# ML estimates (not first-principles results)

ML-r2SCAN predicts that a film of Ti₂Ga₃ on ZnSe(001) has an interface energy of 0.51 J/m².
ML-r2SCAN predicts that a film of VN on c-BN(110) has an interface energy of 3.15 J/m².
ML-r2SCAN predicts that a film of NiAl on Ge(001) has an interface energy of 1.26 J/m².
ML-r2SCAN predicts that a film of TaAl₃ on InAlAs₂(001) has an interface energy of 1.15 J/m².
ML-r2SCAN predicts that RhBi2 on GaAs(110) has an interface energy of 0.70 J/m².
ML-r2SCAN gives a film of ZrIr₂ on Ga₂AsP(001) an interface energy of 0.67 J/m².
ML-r2SCAN gives a film of CaBi₂ on AlGaN₂(000-1) an interface energy of 1.04 J/m².
ML-r2SCAN predicts that a film of Gd₃Si₅ on ZnS(001) has an interface energy of -0.63 J/m².
ML-r2SCAN gives a film of Ti₂Pd on Cd₂SeTe(110) an interface energy of 0.33 J/m².
ML-r2SCAN gives a film of HfPd₃ on β-Ga₂O₃(100) an interface energy of 0.14 J/m².
ML-r2SCAN predicts that a film of IrSi on 6H-SiC(000-1) has an interface energy of 1.60 J/m².
ML-r2SCAN predicts that a film of Gd₃Si₅ on Ge(111) has an interface energy of -0.25 J/m².